Estimates for ideal, clean interfaces

CrB-type NiB(010)/orthorhombic AgCu2PS4(010) by ML-predicted r2SCAN+rVV10 (remark: this method failed a lab check: work of separation) => work of separation W_sep 1.21 J/m^2
Ce(111) on TaN(001) (rock salt structure) by ML-predicted r2SCAN+rVV10 (remark: this method has passed no lab check, and failed one on pairs that react) => work of separation W_sep 2.66 J/m^2
L12 Ni3Si(100)/full-Heusler Co2FeAl(100) by ML-predicted r2SCAN+rVV10 => work of separation W_sep 4.4 J/m^2
NaCl-type ThSe(100)/MoSi2-type OsAl2(001) by ML-predicted r2SCAN+rVV10 (remark: this method failed a lab check: work of separation) => work of separation W_sep 1.59 J/m^2
F-43m GaN(100) on P-3m1 ZrS2(0001) by ML-predicted r2SCAN+rVV10 => work of separation W_sep 1.26 J/m^2
sillenite-type Bi12GeO20(100)/tetragonal Ca4Sb2O(001) by ML-predicted r2SCAN+rVV10 => work of separation W_sep 1.08 J/m^2
CuPd(110) on top of Ta2O5(110) by ML-predicted r2SCAN+rVV10 (remark: this method failed a lab check: a work of adhesion's change between two substrates) => work of separation W_sep 1.21 J/m^2
cubic MgSe(100)/SiO2(001) (I-42d) by ML-predicted r2SCAN+rVV10 => work of separation W_sep 1.15 J/m^2
I4/mmm HfH2(112) on R-3c Ni3C(11-23) by ML-predicted r2SCAN+rVV10 => work of separation W_sep 3.5 J/m^2
tetragonal TiH2(101)/rhombohedral In6WO12(0001) by ML-predicted r2SCAN+rVV10 (remark: this method failed a lab check: work of separation) => work of separation W_sep 1.77 J/m^2
α-Ta(110)/D03 LaMg3(111) by ML-predicted r2SCAN+rVV10 => work of separation W_sep 2.52 J/m^2
cubic MgAg(110)/monoclinic SrAl4O7(001) by ML-predicted r2SCAN+rVV10 (remark: this method failed a lab check: work of separation) => work of separation W_sep 1.41 J/m^2
orthorhombic MoGe2(001)/Co2Si-type Ni2Ge(100) by ML-predicted r2SCAN+rVV10 => work of separation W_sep 2.87 J/m^2
cubic AlSb(110)/tetragonal AgAlSe2(103) by ML-predicted r2SCAN+rVV10 => work of separation W_sep 0.75 J/m^2
orthorhombic TiSi(001)/rhombohedral ZnPdF6(0001) by ML-predicted r2SCAN+rVV10 (remark: this method failed a lab check: work of separation) => work of separation W_sep 4.29 J/m^2
cubic VH2(111)/monoclinic MnPS3(001) by ML-predicted r2SCAN+rVV10 (remark: this method failed a lab check: work of separation) => work of separation W_sep 0.44 J/m^2